According to ML-r2SCAN+rVV10 shifted to the HSE06 gap, AgBaPoF (space group P4/nmm) has a refractive index for 589 nm light polarised normal to the c axis of 3.01.
At the ML-r2SCAN shifted to the HSE06 gap level, Mg2Ag3SbO6 (space group P3_112) shows a refractive index for 589 nm light polarised normal to the c axis of 2.25.
At the ML-r2SCAN shifted to the HSE06 gap with spin–orbit coupling level, PtK2C2 (space group P-3m1) shows a refractive index for 589 nm light polarised normal to the c axis of 2.08.
According to ML-r2SCAN+U shifted to the HSE06 gap, Ra2CoCuSi2O8 (space group P63) has a refractive index for 589 nm light polarised normal to the c axis of 1.81.